Surrogate-model predictions

Within ML-predicted HSE06, a single S atom replacing C adjacent to the Ni interstitial in C (space group Fd-3m) is found to have a binding energy when E_F lies at the conduction band's bottom of 2.51 eV.